Approximate values from a learned model for possibly hypothetical materials:

According to ML-r2SCAN+U, monoclinic CaVMoO6 (space group #9) (remark: without LO-TO splitting) has a highest optical phonon frequency at Γ of 837 cm-1.
According to ML-r²SCAN, a neutral S vacancy in Y5GaS9 (space group P-1) (S-rich) has a formation energy E_f of 3.77 eV.
At the ML-r2SCAN+rVV10 level, monoclinic Ca(OH)F (space group #14) (for T = 300 K) shows a lattice thermal conductivity κl in the absence of isotopic disorder of 4.5 W/m-K.
According to ML-r2SCAN+rVV10, the CuPd(110)–NaTaO3(120) interface (remark: this method failed a lab check) has a work of separation W_sep of 0.82 J/m².
At the ML-r²SCAN level, La3ScO6 (space group Cmc21) shows an average LTC at 300 K excluding isotope scattering, from r2SCAN Boltzmann transport calculations of 2.92 W/m-K.
According to ML-r2SCAN+rVV10 with HSE06 band edges, I vacancy in Tl4SnPoI10 (space group I-42m) (remark: further charges may be stable) has a (+1/0) charge transition level above the VBM of 1.05 eV.
At the ML-r²SCAN level, the (061) surface of orthorhombic PdAu6Zn5 (space group #65) shows a specific surface energy of 0.98 J/m².
At the ML-r²SCAN level, monoclinic Hf2PtAs (space group #11) shows a bare plasma frequency ωpl of 3.44 eV.
According to ML-r²SCAN, tetragonal Rh4Pt4Cd (space group #139) has a ΔHf of -0.07 eV per atom.
At the ML-HSE06 level, a P atom occupying a Sr lattice site (P(Sr)) in tetragonal Sr2MgWO6 (space group #81) (remark: further charges may be stable) shows a (+1/0) charge transition level above the VBM of 3.67 eV.
According to ML-r²SCAN, the (01-12) surface of rhombohedral CuAu (space group #166) has a workfunction of 4.91 eV.
According to ML-r²SCAN, trigonal Ti2BiSb2N (space group #164) has a ΔHf of -0.68 eV per atom.